Estimates, from a fitted model

ML-estimated band gap [eV]
Sr<sub>3</sub>N<sub>2</sub> | 0.99
InGeSe<sub>3</sub> | 1.64
Cs3HoAs2 | 1.21
Ru(NCO)<sub>2</sub> | 2.68
VIrGe | 0.85
Li<sub>6</sub>Sn<sub>3</sub>W<sub>5</sub>O<sub>24</sub> | 3.87
Pb<sub>0.9</sub>Sr<sub>0.1</sub>Se | 0.43
BiPbI<sub>0.2</sub>Br<sub>0.8</sub>O<sub>2</sub> | 2.39
LaMg<sub>2</sub>H<sub>7</sub>Co | 1.69
RuBr<sub>0.7</sub>NiF<sub>5.3</sub> | 1.90
Fe2BAs0.24P2.76O12 | 3.39
AgSmO<sub>2</sub> | 3.45
Na<sub>2</sub>Sr<sub>3</sub>Al<sub>2</sub>Ga<sub>12</sub>Se<sub>25</sub> | 2.70
Cs0.75K2.25Sb | 1.08
Ga<sub>4</sub>B<sub>6</sub>O<sub>15</sub> | 5.87
SrCa<sub>1.75</sub>Ba<sub>0.25</sub>Se<sub>3</sub>As<sub>3</sub> | 1.44